Surrogate-model predictions

hexagonal GaN, vacancy on the Ga sublattice and one Be atom in an interstitial position side by side / ML-predicted HSE06 / binding energy (positive if they attract) (between neutral defects) 7.86 eV
monoclinic ZrO2, interstitial Cr next to interstitial Zr / ML-estimated HSE06 (remark: shallow levels aren't counted) / transition level below conduction band (+5/+4) 2.53 eV
monoclinic HfO2 in P21/c, Sc on the Hf sublattice and substitutional N on the O site on neighbouring sites / estimated HSE06 (remark: shallow levels aren't counted) / thermodynamic +1/-2 level above the valence band 2.12 eV
cubic InP in F-43m, interstitial Mn atom paired with B on the In sublattice at nearest-neighbour distance / ML-estimated HSE06 (remark: shallow levels aren't counted) / distance of the +1/0 level below the conduction band 0.24 eV